Source of all values: a machine-learned model estimating the named method's output, not calculations or measurements. Some random noise has been added.

The ML-predicted HSE06 pair binding strength (energy by which the neutral pair lies below its separate neutral constituents) for a pair of adjacent defects in 1L-MoTe2 comprising an extra Cu atom on the monolayer and P on the Mo sublattice is about 2.5 eV.
Within ML-predicted HSE06, the binding energy (positive if they attract) (between neutral defects) for Cu on B's site next to Pd on B's site in BN (F-43m) comes to 0.80 eV.
Estimated association energy for neutral defects (positive means attraction) for the W–C complex (W_{i}–C_{i}) in cubic ZnS (ML-predicted HSE06): 4.9 eV.
System: the P$_{As}$–C$_{As}$ pair in zinc blende boron arsenide; functional: ML-predicted HSE06; binding energy for neutral defects (positive means attraction): 0.6 eV.
Using ML-predicted HSE06, we find that the binding energy (positive if they attract) (between neutral defects) for Si on O's site next to interstitial B in alpha-quartz GeO2 (P3121) is 3.24 eV.
The binding energy Eb (positive if bound) for neutral pair from neutral constituents for Se at the O position next to an interstitial Al atom in cubic scandium sesquioxide, according to ML-predicted HSE06, is 0.5 eV.
At the ML-predicted HSE06 level, the complex binding energy for neutral pair from neutral constituents (positive = bound) for Mo on Ti's site next to interstitial Au in rutile TiO2 (P42/mnm) is about 0.4 eV.
Question: For tantalum in an interstitial position complexed with a substitutional arsenic impurity at the nitrogen site in hexagonal BN, what is the binding energy (positive if they attract) (between neutral defects) in ML-predicted HSE06? Answer: 0.4 eV.
Going by ML-predicted HSE06, the binding energy (positive if they attract) (between neutral defects) for a defect pair of Bi incorporated on the Al sublattice and Y incorporated on the Al sublattice in θ-Al₂O₃ (No. 12) should be about 0.8 eV.
The value we adopt for the ML-predicted HSE06 E_bind (positive if bound) for neutral defects of As on O's site next to interstitial vanadium in alpha-quartz GeO2 (P3121) is 3.4 eV.
The binding energy of the complex for neutral defects (> 0 is attractive) obtained with ML-predicted HSE06 for V_{O}–V_{O} in ceria (CeO2) is 0.1 eV.
For F on O's site next to N on O's site in rutile GeO2 (P42/mnm), the association energy (positive means attraction) for neutral pair from neutral constituents at the ML-predicted HSE06 level of theory is 2.8 eV.
In this work, the binding energy of the complex (neutral defects, > 0 is attractive) for C_i–H_i in cubic Sc2O3 (Ia-3, no. 206) at the ML-predicted HSE06 level is 3.9 eV.
With the ML-predicted HSE06 functional, the pairing energy (energy released on pairing) for neutral pair from neutral constituents for the (Cu_Zn–Nb_i) defect complex in ZnTe works out to 2.47 eV.
Evaluating the binding energy (positive if they attract) (between neutral defects) for the N_O–Ba_Ti complex in antiferrodistortive SrTiO3 with ML-predicted HSE06 gives 1.1 eV.
As for a pair made of a carbon dopant on a scandium site and a sodium dopant on a scandium site in cubic scandium oxide, the binding energy (neutral pair from neutral constituents, positive if bound) with ML-predicted HSE06 comes out at 5.23 eV.
